| compound | space group | case | theory | remark | result |
|---|---|---|---|---|---|
| Mg7NiO8 | R-3m | temperature: 300 K | ML-r2SCAN+U | - | lattice contribution to the thermal diffusivity 7.7 mm²/s |
| Ba2NbIr3N12 | P-31m | - | ML-DFT-r2SCAN | - | DOS(EF) 0.216 per eV per atom |
| ordered In0.75Al0.25P | P-43m | point defect Mg_Al, at the allowed chemical potentials that minimize its formation energy | ML-r2SCAN with HSE06 band edges | further charges may be stable | formation energy at the VBM for charge state 0 1.22 eV |
| Sc2AgGa2 | P4/mbm | - | ML-DFT-r2SCAN | - | Debye temperature (ΘD) 370 K |